ML-r2SCAN with HSE06 band edges predicts that a missing gallium atom in orthorhombic Y4Ga2O9 in Pbcn, no. 60 (growth conditions giving the lowest defect formation energy) (remark: further charges may be stable) has a defect formation energy with E_F halfway between the VBM and CBM of 2.93 eV.
ML-r2SCAN with HSE06 band edges gives a tungsten-on-nickel antisite defect in tetragonal barium nickel tungstate (Ba2NiWO6) in I4/m, no. 87 (growth conditions giving the lowest defect formation energy) (remark: further charges may be stable) a defect formation energy with E_F halfway between the VBM and CBM of -0.50 eV.
an ML model of the study of a defect (r2SCAN, against HSE06's band edges) predicts that nickel in an interstitial position in monoclinic RbKHfO3 in C2/c, no. 15 (remark: further charges may be stable) has a defect formation enthalpy at mid-gap E_F under the growth conditions most favourable to the defect of 2.04 eV.
an ML model of the study of a defect (r2SCAN, against HSE06's band edges) gives gallium at the silicon position in monoclinic Mg2Si2As3P in C2, no. 5 (remark: further charges may be stable) a defect formation enthalpy at mid-gap E_F under the growth conditions most favourable to the defect of 0.51 eV.
ML-r2SCAN with HSE06 band edges gives fluorine at the tellurium position in monoclinic Cu2HgSiTe2S2 in C2, no. 5 (growth conditions giving the lowest defect formation energy) (remark: further charges may be stable) a defect formation energy with E_F halfway between the VBM and CBM of 1.17 eV.
ML-r2SCAN with HSE06 band edges gives oxygen at the sulfur position in cubic beryllium sulfide (BeS) in F-43m, no. 216 (growth conditions giving the lowest defect formation energy) (remark: further charges may be stable) a defect formation energy with E_F halfway between the VBM and CBM of 1.75 eV.
ML-r2SCAN+rVV10 with HSE06 band edges predicts that an antimony-on-aluminum antisite defect in rhombohedral Sr3Al3In3Sb8 in R3, no. 146 (growth conditions giving the lowest defect formation energy) (remark: further charges may be stable) has a defect formation energy with E_F halfway between the VBM and CBM of 1.22 eV.
an ML model of the study of a defect (r2SCAN+rVV10, against HSE06's band edges) predicts that hydrogen in an interstitial position in rhombohedral GeAs2Se4 in R-3m, no. 166 (remark: further charges may be stable) has a defect formation enthalpy at mid-gap E_F under the growth conditions most favourable to the defect of 1.26 eV.
ML-r2SCAN with HSE06 band edges predicts that N on O's site in Mg(OH)2 in Fd-3m (in the growth that favours it most) (remark: further charges may be stable) has a defect formation energy with E_F halfway between the VBM and CBM of 3.28 eV.
ML-r2SCAN+rVV10 with HSE06 band edges predicts that fluorine at the tellurium position in rhombohedral ZnInAsTe in R3m, no. 160 (growth conditions giving the lowest defect formation energy) (remark: further charges may be stable) has a defect formation energy with E_F halfway between the VBM and CBM of 1.26 eV.
ML-r2SCAN with HSE06 band edges gives lithium at the magnesium position in tetragonal strontium magnesium molybdate (Sr2MgMoO6) in I4/m, no. 87 (growth conditions giving the lowest defect formation energy) (remark: further charges may be stable) a defect formation energy with E_F halfway between the VBM and CBM of 0.33 eV.
ML-r2SCAN with HSE06 band edges predicts that neodymium at the indium position in monoclinic Na3Bi2InS6 in C2/m, no. 12 (growth conditions giving the lowest defect formation energy) (remark: further charges may be stable) has a defect formation energy with E_F halfway between the VBM and CBM of 0.21 eV.
ML-r2SCAN with HSE06 band edges predicts that tantalum at the zinc position in monoclinic ZnSiAsP in Cc, no. 9 (growth conditions giving the lowest defect formation energy) (remark: further charges may be stable) has a defect formation energy with E_F halfway between the VBM and CBM of 2.95 eV.
ML-r2SCAN+rVV10 with HSE06 band edges gives hydrogen in an interstitial position in tetragonal K2CdCl4 in I4/mmm, no. 139 (growth conditions giving the lowest defect formation energy) (remark: further charges may be stable) a defect formation energy with E_F halfway between the VBM and CBM of 1.33 eV.
ML-r2SCAN with HSE06 band edges gives indium at the silicon position in cubic Li2MgSi in P-43m, no. 215 (growth conditions giving the lowest defect formation energy) (remark: further charges may be stable) a defect formation energy with E_F halfway between the VBM and CBM of 0.65 eV.
ML-r2SCAN with HSE06 band edges predicts that the phosphorus self-interstitial in monoclinic SbIn2P3 in Cc, no. 9 (growth conditions giving the lowest defect formation energy) (remark: further charges may be stable) has a defect formation energy with E_F halfway between the VBM and CBM of 2.16 eV.
an ML model of the study of a defect (r2SCAN+rVV10, against HSE06's band edges, with one trapped carrier's self-interaction removed) gives barium at the rubidium position in tetragonal KRb3Ce2Se6 in P4_222, no. 93 (remark: further charges may be stable) a defect formation enthalpy at mid-gap E_F under the growth conditions most favourable to the defect of -0.34 eV.
ML-r2SCAN with HSE06 band edges gives interstitial Zr in BeZrN2 in R-3m (in the growth that favours it most) (remark: further charges may be stable) a defect formation energy with E_F halfway between the VBM and CBM of 1.77 eV.
an ML model of the study of a defect (r2SCAN, against HSE06's band edges) gives interstitial Co in Ni2TiO4 in Imma (remark: further charges may be stable) a defect formation enthalpy at mid-gap E_F under the growth conditions most favourable to the defect of 1.28 eV.
ML-r2SCAN with HSE06 band edges gives Co vacancy in PaCoPb in F-43m (in the growth that favours it most) (remark: further charges may be stable) a defect formation energy with E_F halfway between the VBM and CBM of 0.54 eV.
ML-r2SCAN with HSE06 band edges gives the arsenic self-interstitial in chalcopyrite BeGeAs2 (growth conditions giving the lowest defect formation energy) (remark: further charges may be stable) a defect formation energy with E_F halfway between the VBM and CBM of 3.92 eV.
ML-r2SCAN+rVV10 with HSE06 band edges predicts that hydrogen in an interstitial position in rhombohedral AcGaF6 in R-3m, no. 166 (growth conditions giving the lowest defect formation energy) (remark: further charges may be stable) has a defect formation energy with E_F halfway between the VBM and CBM of 1.03 eV.
ML-r2SCAN with HSE06 band edges predicts that praseodymium at the gadolinium position in monoclinic Sr2GdNbO6 in P2_1/c, no. 14 (growth conditions giving the lowest defect formation energy) (remark: further charges may be stable) has a defect formation energy with E_F halfway between the VBM and CBM of 0.32 eV.
ML-r2SCAN with HSE06 band edges gives a missing selenium atom in orthorhombic CdBeSe2 in Pna2_1, no. 33 (growth conditions giving the lowest defect formation energy) (remark: further charges may be stable) a defect formation energy with E_F halfway between the VBM and CBM of 1.74 eV.
an ML model of the study of a defect (r2SCAN+rVV10, against HSE06's band edges) predicts that iodine at the tellurium position in hexagonal cadmium telluride (CdTe) in P6_422, no. 181 (remark: further charges may be stable) has a defect formation enthalpy at mid-gap E_F under the growth conditions most favourable to the defect of -0.04 eV.
an ML model of the study of a defect (r2SCAN, against HSE06's band edges, with one trapped carrier's self-interaction removed) predicts that Cu on Zn's site in ZnO in P63mc (remark: further charges may be stable) has a defect formation enthalpy at mid-gap E_F under the growth conditions most favourable to the defect of 0.85 eV.
ML-r2SCAN with HSE06 band edges predicts that hydrogen in an interstitial position in monoclinic CaAgScS3 in P2_1/m, no. 11 (growth conditions giving the lowest defect formation energy) (remark: further charges may be stable) has a defect formation energy with E_F halfway between the VBM and CBM of 1.59 eV.
ML-r2SCAN+rVV10 with HSE06 band edges gives lithium in an interstitial position in trigonal Ge3TeSe2 in P3m1, no. 156 (growth conditions giving the lowest defect formation energy) (remark: further charges may be stable) a defect formation energy with E_F halfway between the VBM and CBM of 1.24 eV.
ML-r2SCAN+rVV10 with HSE06 band edges gives sodium at the arsenic position in tetragonal BaGe2As2 in P4_2mc, no. 105 (growth conditions giving the lowest defect formation energy) (remark: further charges may be stable) a defect formation energy with E_F halfway between the VBM and CBM of 1.61 eV.
ML-r2SCAN with HSE06 band edges gives the barium self-interstitial in tetragonal BaZrN2 in P4/nmm, no. 129 (growth conditions giving the lowest defect formation energy) (remark: further charges may be stable) a defect formation energy with E_F halfway between the VBM and CBM of 2.09 eV.
ML-r2SCAN with HSE06 band edges predicts that terbium at the barium position in celsian-type BaAl2Ge2O8 (growth conditions giving the lowest defect formation energy) (remark: further charges may be stable) has a defect formation energy with E_F halfway between the VBM and CBM of 1.19 eV.
ML-r2SCAN with HSE06 band edges predicts that an arsenic-on-sodium antisite defect in orthorhombic NaZnAs in Pnma, no. 62 (growth conditions giving the lowest defect formation energy) (remark: further charges may be stable) has a defect formation energy with E_F halfway between the VBM and CBM of 1.70 eV.